Estimates for ideal, clean interfaces

ML-r2SCAN+rVV10 predicts that the Pm-3m Sc3InN(110)/F-43m BeSe(110) interface (remark: this method failed a lab check: work of separation) has a work per unit area to separate the interface into two free surfaces of 1.1 J m⁻².

ML-r2SCAN+rVV10 gives the P21/m MoTe2(001)/F-43m CdTe(111)A interface (remark: this method failed a lab check: work of separation) a work per unit area to separate the interface into two free surfaces of 0.3 J m⁻².

ML-r2SCAN+rVV10 gives the P63/mcm Sc5Si3(10-10)/R-3m KLaO2(10-14) interface (remark: this method failed a lab check: work of separation) a work per unit area to separate the interface into two free surfaces of 1.2 J m⁻².

ML-r2SCAN+rVV10 gives the Pm-3m NiAl(110)/Fm-3m LaSb(100) interface a work per unit area to separate the interface into two free surfaces of 1.5 J m⁻².

ML-r2SCAN+rVV10 gives the Pm-3m ZrRh3(111)/Pm-3m VIr3(111) interface a work per unit area to separate the interface into two free surfaces of 5.9 J m⁻².

ML-r2SCAN+rVV10 predicts that the I-42d ZnSiAs2(100)/Pnma Sb2S3(100) interface has a work per unit area to separate the interface into two free surfaces of 0.6 J m⁻².

ML-r2SCAN+rVV10 predicts that the Fm-3m Ca(110)/Fd-3m ZrMo2(110) interface has a work per unit area to separate the interface into two free surfaces of 2.4 J m⁻².

ML-r2SCAN+rVV10 gives the P-421c Pd4S(001)/R-3c LaAlO3(10-14) interface (remark: this method failed a lab check: work of separation) a work per unit area to separate the interface into two free surfaces of 1.5 J m⁻².

ML-r2SCAN+rVV10 predicts that the Fm-3m ThGe(100)/F-43m GaN(110) interface (remark: this method failed a lab check: work of separation) has a work per unit area to separate the interface into two free surfaces of 1.9 J m⁻².

ML-r2SCAN+rVV10 gives the Fm-3m Co2FeAl(100)/Pnma Sb2S3(101) interface (remark: this method failed a lab check: work of separation) a work per unit area to separate the interface into two free surfaces of 2.7 J m⁻².

ML-r2SCAN+rVV10 gives Pt(111)/B-terminated ZrB2(0001) (remark: this method has passed no lab check, and failed one on pairs that react) a reversible work per unit area to separate the interface into two free surfaces of 4.7 J m⁻².

ML-r2SCAN+rVV10 gives the Pm-3m HoRh(110)/Pm-3m TlCl(110) interface (remark: this method failed a lab check: work of separation) a work per unit area to separate the interface into two free surfaces of 1.2 J m⁻².

ML-r2SCAN+rVV10 predicts that the P63/mmc Mg(10-10)/Pnma MoO3(100) interface (remark: this method failed a lab check: work of separation) has a work per unit area to separate the interface into two free surfaces of 3.2 J m⁻².

ML-r2SCAN+rVV10 gives the P2/c ZnWO4(110)/I41/amd HfSiO4(100) interface a work per unit area to separate the interface into two free surfaces of 0.8 J m⁻².

ML-r2SCAN+rVV10 predicts that the P-31m Ta2N(0001)/Fm-3m Co2MnSi(111) interface has a work per unit area to separate the interface into two free surfaces of 5.2 J m⁻².

ML-r2SCAN+rVV10 predicts that the P63/mmc CuS(0001)/Pmn21 Ag3AsS4(010) interface (remark: this method failed a lab check: work of separation) has a work per unit area to separate the interface into two free surfaces of 0.7 J m⁻².

ML-r2SCAN+rVV10 predicts that Cu(001)/Sc2O3(110) (remark: this method failed a lab check: a work of adhesion's change between two substrates) has a reversible work per unit area to separate the interface into two free surfaces of 1.2 J m⁻².

ML-r2SCAN+rVV10 predicts that the P-3m1 MgO2H2(0001)/F-43m BeTe(110) interface has a work per unit area to separate the interface into two free surfaces of 0.2 J m⁻².

ML-r2SCAN+rVV10 predicts that R-3m PtCoO2(01-12) on Fm-3m NdTe(100) has a work per unit area to separate the interface into two free surfaces of 2.2 J m⁻².

ML-r2SCAN+rVV10 gives the R-3 Y6WO12(01-12)/F-43m Li2AgSb(110) interface a work per unit area to separate the interface into two free surfaces of 1.1 J m⁻².

ML-r2SCAN+rVV10 predicts that the Fm-3m LaH2(111)/I222 Ag2BaSnS4(100) interface (remark: this method failed a lab check: work of separation) has a work per unit area to separate the interface into two free surfaces of 1.7 J m⁻².

ML-r2SCAN+rVV10 gives P6222 NbSi2(0001) on Fm-3m PbSe(111) (remark: this method failed a lab check: work of separation) a work per unit area to separate the interface into two free surfaces of 0.9 J m⁻².

ML-r2SCAN+rVV10 gives C2/m TaTe2(20-1) on P-3m1 NiTe2(0001) a work per unit area to separate the interface into two free surfaces of 0.4 J m⁻².

ML-r2SCAN+rVV10 gives the P42/mnm RuO2(100)/P-421c Pd4Se(100) interface a work per unit area to separate the interface into two free surfaces of 1.9 J m⁻².

ML-r2SCAN+rVV10 gives Pm-3m ZrRu(110) on P-3m1 Nd2O2Se(01-11) (remark: this method failed a lab check: work of separation) a work per unit area to separate the interface into two free surfaces of 1.7 J m⁻².

ML-r2SCAN+rVV10 gives the Fm-3m Ir(111)/Pnma Pt3Ge2(100) interface a work per unit area to separate the interface into two free surfaces of 3.5 J m⁻².

ML-r2SCAN+rVV10 predicts that the Cmcm TiSi2(021)/R-3m RbYS2(11-20) interface (remark: this method failed a lab check: work of separation) has a work per unit area to separate the interface into two free surfaces of 0.9 J m⁻².

ML-r2SCAN+rVV10 gives I4/mmm TiH2(112) on Fm-3m CdF2(110) (remark: this method failed a lab check: work of separation) a work per unit area to separate the interface into two free surfaces of 1.7 J m⁻².

ML-r2SCAN+rVV10 gives the P42/mnm IrO2(101)/Pm-3m FeNi3(100) interface a work per unit area to separate the interface into two free surfaces of 3.9 J m⁻².

ML-r2SCAN+rVV10 predicts that the Fm-3m ScSb(100)/Pnma AlO2H(100) interface (remark: this method failed a lab check: work of separation) has a work per unit area to separate the interface into two free surfaces of 0.3 J m⁻².

ML-r2SCAN+rVV10 predicts that the R-3m RbDyS2(10-11)/Pnma LaAsTe(001) interface has a work per unit area to separate the interface into two free surfaces of 0.9 J m⁻².

ML-r2SCAN+rVV10 predicts that the P6/mmm NbAu2(10-10)/P4/nmm LaCuOS(101) interface (remark: this method failed a lab check: work of separation) has a work per unit area to separate the interface into two free surfaces of 2.6 J m⁻².